Estimates, from a fitted model

# ML-estimated highest phonon frequency [cm⁻¹]; ML-estimated hardness [GPa]; ML-estimated bulk modulus K [GPa]; ML-estimated enthalpy of formation [eV/atom]
H1.96In0.3N0.02Zn0.7 = 1961 1.8 23.2 0.09
CaCu6 = 269 3.3 96 -0.08
BKOSe = 1716 1.8 18.7 -1.7
Mn0.45Fe0.55CO3 = 1437 3.2 109 -1.7
AsCRbSe = 1434 1.4 13.5 -0.20
GaMnO2 = 605 6.5 136 -2.0
HNaO3W = 1851 5.3 69 -1.8
MnNa2O8W2 = 902 3.9 83 -2.3
lithium hexafluorosilicate = 772 2.3 42.0 -3.4
Y2.95Sr0.05GaO6 = 688 10 153 -3.5
CeCoAsO = 450 6.0 98 -2.0
AlGeH2LiO5 = 2228 4.7 55 -2.2
EuGaSc = 206 2.0 43.3 -0.52
cesium tetrabromopalladate(II) = 240 0.60 10.6 -1.4
In2GaSe3 = 264 1.6 33.0 -0.62
TeVBi0.2Nd0.8PbO6 = 847 3.9 65 -2.1
Eu2Te3Tl = 129 1.2 31.3 -1.4
K2NaGaF6 = 551 2.0 46.4 -3.1
AgCuO8Te2 = 780 5.6 96 -0.9
Y0.94N0.06H1.92 = 1224 4.2 82 -0.79
CdNiO6Ti2 = 733 8 177 -2.5
GaNbS4 = 458 3.1 33.1 -1.0
Ge3(YO3)4 = 847 8 125 -3.1
NbOsP = 405 10 260 -0.73
F5LiRbY = 564 1.7 38.4 -3.8
Cs2ZnC4O4 = 2008 3.2 30.9 -1.1
NaLaO2 = 446 4.2 78 -3.0
Y0.992La0.008As0.99P0.01O4 = 890 6.2 142 -2.7
Si2As3 = 448 5.1 45.5 -0.13
Ge5O12Tl4 = 872 3.3 43.4 -1.6
Gd2NiO5Sr = 746 7.1 135 -3.0
ordered In0.75Ga0.25Sb = 205 3.0 48.8 -0.15